Neural-network predictions for possibly hypothetical materials (not simulated directly)

Calculations on LaNi2 (110) [Fd-3m] deposited on Nd2O2S (0001) [P-3m1] with ML-r2SCAN+rVV10 with HSE06 band edges (remark: this method failed a lab check; 4f levels left out) yield a barrier height ΦBn of 0.86 eV.

Calculations on Hf6Nb3CN2 [P6_3mc] with ML-r2SCAN yield an estimated bandgap of 0.00 eV.

Calculations on the La0.5Y0.5Al0.5In0.5O3/Na0.5K0.5TaO3 heterojunction on LaAlO3(001) with an ML model of a dielectric-dependent hybrid+SOC (remark: this method failed a lab check) yield a valence band discontinuity ΔEv (positive if higher in La0.5Y0.5Al0.5In0.5O3) of 0.05 eV.

With ML-r2SCAN, we obtain for NbMoIr2 [P4/mmm] a formation energy from the elements of -0.47 eV per atom.

With ML-r2SCAN, we obtain for glassy Al16.8Hf12.5Si9.7O43.9N17.1 (remark: a learned potential made the glass) a static k value of 11.9.

Calculations on amorphous Al2O3 covered by crystalline Pd with ML-r2SCAN (remark: a learned potential made the glass; this method failed a lab check) yield a WF_eff of 5.33 eV.

With ML-r2SCAN, we obtain for a-SiO2/a-HfO2 (oxide layer: 75% Sr + 25% Ga) (remark: a learned potential made the glass; this method failed a lab check; the HfO2 is largely crystalline) a Vt shift of -0.889 V.

Calculations on a-SiO2/a-HfO2 (oxide layer: 50% Ba + 50% La) with ML-r2SCAN (remark: a learned potential made the glass; this method failed a lab check; the HfO2 is largely crystalline) yield a Vt shift of -1.063 V.

With an ML model of a dielectric-dependent hybrid+SOC, we obtain for the Y0.5La0.5InO3/PbSnO3 heterojunction on SrZrO3(001) (remark: this method failed a lab check) a conduction band discontinuity ΔEc (positive if higher in PbSnO3) of -1.24 eV.

With ML-HSE06+SOC, we obtain for the AlP0.125As0.875/Ga0.9375Al0.0625P heterojunction on GaAs(001) (remark: this method failed a lab check) a valence band discontinuity ΔEv (positive if higher in AlAs0.875P0.125) of -0.31 eV.

Calculations on In0.8125Al0.1875P/GaP0.5Sb0.5 on GaAs(001) with ML-HSE06+SOC (remark: this method failed a lab check) yield a valence band discontinuity ΔEv (positive if higher in In0.8125Al0.1875P) of -0.84 eV.

Calculations on HfOs on GaN(000-1) with ML-r2SCAN with HSE06 band edges (remark: this method failed a lab check) yield a barrier height ΦBn of 1.13 eV.